Formula  Space group  Method  Remark  Highest zone-center phonon [cm⁻¹]
Ag₂CdGeS₄  I4̄2m, no. 121  ML-DFT (r2SCAN)  without LO-TO splitting  377
Ba₃AgIO₇  Cmcm, no. 63  ML-hybrid DFT (HSE06)  without LO-TO splitting  729
SbS2  P21/c  ML-DFT (r2SCAN)  without LO-TO splitting  444
Sr3Mn2O5  Immm  ML-r2SCAN+U  without LO-TO splitting  522
K₂Se₂  Pbam, no. 55  ML-HSEsol  without LO-TO splitting  251
Sr₇CaMg₄As₈  Cmc2₁, no. 36  ML-r2SCAN+rVV10  without LO-TO splitting  296
CaTeO₄  C2/m, no. 12  ML-hybrid DFT (HSE06)  without LO-TO splitting  812
AlTiSe3  Pnma  ML-r2SCAN+rVV10  without LO-TO splitting  408